Estimates for ideal, clean interfaces

compound & theory & remark & work of separation W$_{sep}$ [J/m²] \\
\hline
I4/mmm TaNi2(001) on I4/mmm In(101) & ML-estimated r2SCAN+rVV10 & - & 3.22 \\
film of W$_{2}$B(001) on LaRu$_{2}$(100) & ML-estimated r2SCAN+rVV10 & - & 4.65 \\
film of CuAu$_{3}$(111) on Al(111) & ML-estimated r2SCAN+rVV10 & - & 2.87 \\
film of Pt$_{2}$Si(112) on Mn$_{2}$Au(110) & ML-estimated r2SCAN+rVV10 & - & 2.9 \\
film of BaSb$_{2}$O$_{6}$(11$\bar{2}$0) on CsBr(100) & ML-estimated r2SCAN+rVV10 & - & 0.59 \\
P6/mmm LaCu2(10-10) on P42/mnm Ti2N(110) & ML-estimated r2SCAN+rVV10 & - & 3.8 \\
film of Hf$_{3}$Ge$_{2}$(100) on ScSi(001) & ML-estimated r2SCAN+rVV10 & - & 2.89 \\
Ni(001)/Ti$_{2}$N(110) & ML-estimated r2SCAN+rVV10 & this method has passed no lab check, and failed one on pairs that react & 4.22 \\
C2/m Nb6C5(11-1) on P63/mmc Na3Sb(0001) & ML-estimated r2SCAN+rVV10 & this method failed a lab check: work of separation & 1.24 \\
Co(0001) on MoC(10−10) (tungsten carbide structure) & ML-estimated r2SCAN+rVV10 & this method has passed no lab check, and failed one on pairs that react & 4.73 \\
P63/mmc Cr2AlC(0001) on P21 Te2O5(001) & ML-estimated r2SCAN+rVV10 & this method failed a lab check: work of separation & 3.11 \\
film of V$_{3}$Si(110) on Mo$_{5}$Si$_{3}$(100) & ML-estimated r2SCAN+rVV10 & - & 5.46 \\
film of TaP(103) on rhombohedral Al$_{2}$O$_{3}$(01$\bar{1}$2) & ML-estimated r2SCAN+rVV10 & this method failed a lab check: work of separation & 0.7 \\
film of LaNi$_{2}$(100) on NbTe$_{2}$(10$\bar{1}$) & ML-estimated r2SCAN+rVV10 & - & 1.65 \\
Y(0001)/Ca-ended CaSnO$_{3}$(010) & ML-estimated r2SCAN+rVV10 & this method failed a lab check: a work of adhesion's change between two substrates & 1.76 \\
film of Pt$_{2}$Si(112) on Ag$_{2}$SO$_{4}$(011) & ML-estimated r2SCAN+rVV10 & this method failed a lab check: work of separation & 1.3 \\